{"formula": "K₄YCaSiF₁₂", "sg": "#109", "xc": "ML-r²SCAN+U+rVV10", "bulk modulus K [GPa]": 46.1}
{"formula": "Mg4Zn4Si7GeN16", "sg": "Pmn21", "xc": "ML-DFT-r2SCAN", "high-frequency dielectric constant": 4.44}
{"formula": "PbZnO3", "sg": "R3c", "case": "(11-26) surface", "xc": "ML-DFT-r2SCAN", "surface formation energy [J/m2]": 1.15}
{"formula": "interface between crystalline ScSb and amorphous ZrO₂, with 7 interfacial O atoms per nm²", "xc": "ML-DFT-r2SCAN", "remark": "a learned potential made the glass", "work of adhesion Wad for rigid separation [J/m2]": 3.57}
{"formula": "O5CaPt4", "sg": "C2/m", "xc": "ML-DFT-r2SCAN", "bulk modulus K [GPa]": 174}
{"formula": "intermetallic Hf₅Mn₄Rh", "sg": "#123", "xc": "ML-DFT-r2SCAN", "remark": "without LO-TO splitting", "highest optical phonon frequency at Γ [1/cm]": 260}
{"formula": "hafnium zinc aluminum carbide Hf₄ZnAlC₂", "sg": "#187", "xc": "ML-DFT-r2SCAN", "shear elastic modulus [GPa]": 92}
{"formula": "calcium vanadium nitride Ca₇V₃N₉", "sg": "#2", "case": "interstitial vanadium", "xc": "ML-DFT-HSE06", "remark": "further charges may be stable", "(+/0) defect level above the top of the valence band [eV]": 1.25}
{"formula": "Ba₃GeSe₄", "sg": "#25", "xc": "ML-r²SCAN+rVV10", "shear elastic modulus [GPa]": 19.1}
{"formula": "intermetallic MgHfCu₂", "sg": "#63", "xc": "ML-DFT-r2SCAN", "estimated bandgap energy [eV]": 0.00}
{"formula": "Tc2MnSi", "sg": "Fm-3m", "case": "(331) surface", "xc": "ML-DFT-r2SCAN", "E_ads of H₂O (r2SCAN) [eV]": -0.65}
{"formula": "calcium silver germanide CaAg₂Ge₂", "sg": "#139", "case": "V_Ca× center, calcium-rich environment", "xc": "ML-DFT-r2SCAN", "E_f [eV]": 3.64}
{"formula": "amorphous Hf₀.₅Ta₀.₄₁Zr₀.₀₉O₂.₂₀₅", "xc": "ML-r²SCAN+rVV10", "remark": "a learned potential made the glass", "volumetric mass density [g/cm^3]": 8.44}
{"formula": "cesium gallium sulfide CsGaS₂", "sg": "#140", "xc": "ML-DFT-r2SCAN", "r2SCAN-calculated ε_inf": 4.01}
{"formula": "film of HfB₂ on α-Ga₂O₃ (0001)", "xc": "ML-DFT-r2SCAN", "energy per unit interface area [J/m2]": -2.09}
{"formula": "cubic KMgF₃ (100) on top of scheelite-type SrZnF₄ (001)", "xc": "ML-r²SCAN+rVV10", "remark": "this method failed a lab check", "work of separation W_sep [J/m2]": 0.93}
{"formula": "ordered Mg₀.₈₇₅Zn₀.₁₂₅CuTe₄", "sg": "#119", "xc": "ML-r²SCAN+D4", "enthalpy of formation [eV/atom]": -0.31}
{"formula": "In (101)/GeO₂ (101) (rutile type)", "xc": "ML-r²SCAN+rVV10", "remark": "this method failed a lab check", "work of separation W_sep [J/m2]": 1.05}
{"formula": "AgSbO₃/BaTiO₃ interface, strained to Ba₀.₅Sr₀.₅Zr₀.₂₅Ge₀.₇₅O₃ (001)", "xc": "an ML model of a dielectric-dependent hybrid + SOC", "remark": "this method failed a lab check", "valence band offset of AgSbO₃ with respect to BaTiO₃ [eV]": 0.31}
{"formula": "amorphous TaSiOxNy (Ta:Si = 57:43, O:N = 61:39)", "xc": "ML-DFT-HSE06", "remark": "a learned potential made the glass", "estimated gap with tail states [eV]": 3.16}
{"formula": "yttrium copper telluride YCuTe₂", "sg": "#156", "case": "Mg_Cu center", "xc": "ML-r²SCAN+rVV10 with HSE06 band edges", "remark": "further charges may be stable", "(+/0) defect level above the top of the valence band [eV]": 1.11}
{"formula": "calcium nickel copper nitride Ca₂NiCuN", "sg": "#123", "xc": "ML-DFT-r2SCAN", "shear elastic modulus [GPa]": 43.8}
{"formula": "amorphous La32Mg27Zr21Al20 oxynitride with 15% N", "xc": "ML-r²SCAN+rVV10", "remark": "a learned potential made the glass", "Young's modulus E [GPa]": 105}
{"formula": "Cmcm Sr2Ta2O7(010) on P-3m1 Sm2O2S(0001), fit 3", "xc": "ML-r²SCAN+rVV10 with HSE06 band edges", "remark": "4f levels left out", "valence band offset of Sr₂Ta₂O₇ with respect to Sm₂O₂S [eV]": -2.17}